ML-r2SCAN+rVV10 predicts that amorphous In0.63Hf0.2Sr0.13Ta0.04O1.58 (remark: a learned potential made the glass) has a mass per unit volume of 7.1 g/cm^3.
ML-r2SCAN+rVV10 predicts that amorphous Sb17Ga3As80 (remark: a learned potential made the glass) has a mass per unit volume of 5.2 g/cm^3.